Machine-learning estimates for materials that may not exist (not calculations):

Sr2CuSi9SN13 (space group P4/mmm) by ML-r2SCAN => hole mass (in the ab plane) 3.8 m_e
DyH2Cl (space group P-3m1) by ML-r2SCAN+rVV10 => hole mass (in the ab plane) 0.186 m_e
SrZrF6 (space group R-3m) by ML-r2SCAN => hole mass (in the ab plane) 2.62 m_e
palmierite-type Ba3(PO4)2 by ML-r2SCAN => hole mass (in the ab plane) 4.2 m_e
AgIn2AsSe2 (space group I-4m2) by ML-r2SCAN+rVV10 => hole mass (in the ab plane) 0.59 m_e
Sr10Am3Ta7Zn2O34 (space group R-3m) by ML-r2SCAN => hole mass (in the ab plane) 10.9 m_e
Sr2Cr2OSe2F2 (space group I4/mmm) by ML-r2SCAN => hole mass (in the ab plane) 1.10 m_e
Ge3As2O9 (space group P63/m) by ML-r2SCAN+rVV10 => hole mass (in the ab plane) 4.6 m_e
CsTb2AlPH6F (space group P63mc) by ML-r2SCAN => hole mass (in the ab plane) 0.86 m_e
Nb3SBr3Cl4 (space group P3m1) by ML-r2SCAN+rVV10 => hole mass (in the ab plane) 8.7 m_e
Cs2TiAtBr5 (space group I4mm) by ML-r2SCAN+rVV10 => hole mass (in the ab plane) 1.32 m_e
RbSrBrCl2 (space group P4/mmm) by ML-r2SCAN+rVV10 => hole mass (in the ab plane) 2.65 m_e
Mn2GaNbO6 (space group R3) by ML-r2SCAN+U => hole mass (in the ab plane) 3.7 m_e
BaCu(VO4)2 (space group P-3) by ML-r2SCAN+U => hole mass (in the ab plane) 4.2 m_e
BaAs2O4 (space group P42/mbc) by ML-r2SCAN => hole mass (in the ab plane) 3.3 m_e
YCuMgO3 (space group R3m) by ML-r2SCAN => hole mass (in the ab plane) 5.2 m_e
Ga2HfCl6 (space group P-31m) by ML-r2SCAN+rVV10 => hole mass (in the ab plane) 0.99 m_e
ScPaN2Te (space group I4mm) by ML-r2SCAN => hole mass (in the ab plane) 0.34 m_e
Ba2AcAlO5 (space group I4/mcm) by ML-r2SCAN => hole mass (in the ab plane) 1.72 m_e
CsInVCl6 (space group P312) by ML-r2SCAN+U+rVV10 => hole mass (in the ab plane) 28.2 m_e
CaAs2O6 (space group P63/mcm) by ML-r2SCAN => hole mass (in the ab plane) 6.1 m_e
LiSrInSb2 (space group I-4m2) by ML-r2SCAN+rVV10 => hole mass (in the ab plane) 0.46 m_e
SrAlInO4 (space group I4mm) by ML-r2SCAN+U => hole mass (in the ab plane) 1.69 m_e
RbNpF8 (space group P4/nmm) by ML-r2SCAN => hole mass (in the ab plane) 12.0 m_e
TlGaSeO4 (space group I-4) by ML-r2SCAN => hole mass (in the ab plane) 3.7 m_e
NbO(PO4) (space group P4/n) by ML-r2SCAN => hole mass (in the ab plane) 2.67 m_e
Cs3BaPb2F9 (space group P-3m1) by ML-r2SCAN => hole mass (in the ab plane) 0.81 m_e
K2Zn(TeO3)2 (space group R-3m) by ML-r2SCAN => hole mass (in the ab plane) 6.3 m_e
CePaN2S (space group I4mm) by ML-r2SCAN => hole mass (in the ab plane) 13.9 m_e
NaCa2Tl2HgCl9 (space group P-3m1) by ML-r2SCAN+U+rVV10 => hole mass (in the ab plane) 2.74 m_e
RbReO4 (space group I41/amd) by ML-r2SCAN => hole mass (in the ab plane) 8.4 m_e
Cu2CdSiSe4 (space group I-42m) by ML-r2SCAN => hole mass (in the ab plane) 0.81 m_e